# Neural-network predictions for known or invented materials (not calculations)

We ran ML-HSE06 on La₂YAg₃ (P4/mmm) and found that its predicted VBM–CBM gap is 0.00 eV.

When PrLi₉Zn₃ (R3) is calculated with ML-r²SCAN, the heat of formation is -0.09 eV per atom.

When InMnCo₂ (Fm3̄m) is calculated with ML-r²SCAN, the shear modulus is 71 GPa.

When amorphous C61Ta13Zr26 is calculated with ML-r²SCAN (remark: a learned potential made the glass; the modulus is about 15% above a fully relaxed glass's), the Young's modulus E is 178 GPa.